ML-r2SCAN+rVV10 predicts that Cl2 Cs2 F4 Ge1 (space group I4/mmm, tetragonal) has a hole DOS effective mass of 9.3 m₀.

ML-r2SCAN+rVV10 predicts that In2AlAsP2 (space group Fdd2) has a hole DOS effective mass of 1.09 m₀.

ML-r2SCAN+rVV10 gives the potassium scandium bromide KScBr4 (space group C2/c, monoclinic) a hole DOS effective mass of 4.9 m₀.

ML-r2SCAN+rVV10 gives H16 N2 P20 (space group P21, monoclinic) a hole DOS effective mass of 3.89 m₀.